Within ML-r2SCAN, the ZnO(10-10)/Zn interface is found to have a γ_int of 0.80 J/m2. Within ML-r2SCAN, RuO2 on GaAs(001) is found to have a γ_int of -1.53 J/m2.